Calculated results with some random noise added

β-Ga2O3, complex of a single Zr atom replacing Ga and Zr on the Ga sublattice at nearest-neighbour separation by approximate HSE06 => binding energy (positive if they attract) (between neutral defects) -0.19 eV
Si-I, interstitial C next to interstitial F by approximate HSE06 => energy lowering upon pairing, C_i(0) + F_i(-1) → C_i–F_i(-1) 1.94 eV
zinc-blende GaAs in F-43m, S at an As site paired with Te substituting for As by approximate HSE06 => binding energy when E_F lies at mid-gap -0.14 eV
SiC in F-43m, migration of interstitial Sn, 3C, charge +4 by approximate r2SCAN => kinetic barrier to long-range diffusion (in all three dimensions) 5.27 eV
Al2O3, Be interstitial, q = +2, corundum by approximate r2SCAN => migration barrier (in all three dimensions) 1.5 eV
monoclinic HfO2, Ca on Hf's site next to La on Hf's site by approximate HSE06 (remark: the host may rearrange around Ca_Hf–La_Hf(0); the host may rearrange around Ca_Hf(0)) => binding energy (positive if they attract) (Ca_Hf(0) + La_Hf(0) → Ca_Hf–La_Hf(0)) 0.6 eV
hexagonal GaN, As on N's site next to Li on Ga's site by approximate HSE06 (remark: As_N–Li_Ga can rearrange into a lower defect) => binding energy (positive if they attract) (As_N(0) + Li_Ga(-2) → As_N–Li_Ga(-2)) 0.51 eV
HfZrO4 in Pc, W on Hf's site next to a vacancy of O, an ordered alloy by approximate HSE06 => transition level above valence band (+2/+1) 3.55 eV
wurtzite AlN, Be at a site normally held by Al and the C_N substitutional defect on neighbouring sites by approximate HSE06 => binding energy (positive if they attract) (between neutral defects) 1.62 eV
monoclinic ZrO2 in P21/c, nearest-neighbour pair of the F interstitial and Ca substituting for Zr by approximate HSE06 (remark: Ca_Zr–F_i can rearrange into a lower defect; F_i can rearrange into a lower defect) => stabilization energy of the pair in Ca_Zr(-2) + F_i(-1) → Ca_Zr–F_i(-3) 0.13 eV
cubic diamond (C), S on C's site next to interstitial H by approximate HSE06 => fixed-charge binding energy for S_C(0) + H_i(0) → S_C–H_i(0) 2.68 eV